{"compound": "O in Au at 700 K", "method": "ML-r2SCAN", "free energy of grain boundary segregation [eV]": -0.36}
{"compound": "vanadium(V) oxyfluoride", "space_group": "P4_1", "method": "ML-r2SCAN", "remark": "without LO-TO splitting", "highest Γ-point phonon frequency [cm^-1]": 1054}
{"compound": "Cmce Ga(001) on R3m Sb2TeSe2(0001)", "method": "ML-r2SCAN+rVV10 with HSE06 band edges", "remark": "this method failed a lab check", "n-type barrier height [eV]": -0.26}
{"compound": "Y3MgIn6Au8", "space_group": "C2/m", "method": "ML-r2SCAN", "modulus of elasticity in shear [GPa]": 27.2}
{"compound": "amorphous TiOxNy (O:N = 68:32)", "method": "ML-r2SCAN+rVV10", "remark": "a learned potential made the glass", "per-atom formation energy [eV per atom]": -2.61}
{"compound": "Rb2VSe3", "space_group": "Cmcm", "method": "ML-HSE06", "estimated E_gap [eV]": 1.66}
{"compound": "Be5Sb2Te4", "space_group": "I-4m2", "method": "ML-r2SCAN and r2SCAN+rVV10", "optical dielectric constant": 8.7}
{"compound": "Be2PO3N", "space_group": "P2_1/m", "method": "ML-r2SCAN", "effective mass (holes) [m₀]": 2.04}
{"compound": "barium orthotitanate", "space_group": "Pnma", "system": "O vacancy defect", "method": "ML-r2SCAN with HSE06 band edges", "remark": "further charges may be stable", "(+/0) defect level above the top of the valence band [eV]": 3.86}
{"compound": "sodium tetrafluoroantimonate", "space_group": "P2_13", "system": "(110) surface, from the bulk band edges", "method": "ML-r2SCAN", "valence band maximum below the vacuum level [eV]": 7.50}
{"compound": "amorphous P0.82B0.18O2.32", "method": "ML-r2SCAN+rVV10", "remark": "a learned potential made the glass", "mass density ρm [g/cm^3]": 2.49}
{"compound": "KZnSnP2N5", "space_group": "I-42d", "system": "neutral P vacancy defect, P-rich limit", "method": "ML-r2SCAN", "formation enthalpy [eV]": 6.70}
{"compound": "Na2GeS3", "space_group": "P2_1/c", "method": "ML-r2SCAN+rVV10", "Tr(κL)/3 of the isotopically pure material at 300 K (BTE, r2SCAN functional) [W/m-K]": 0.99}
{"compound": "TlFeCl4", "space_group": "Pnna", "method": "ML-r2SCAN+U+rVV10 and HSE06", "optical dielectric constant": 3.47}
{"compound": "Na4Mn3(AsF6)F9", "space_group": "Pmmn", "method": "ML-r2SCAN+U", "ΔEf [eV per atom]": -2.82}
{"compound": "HfAl2", "space_group": "P6_3/mmc", "method": "ML-r2SCAN", "free-carrier plasma frequency [eV]": 2.10}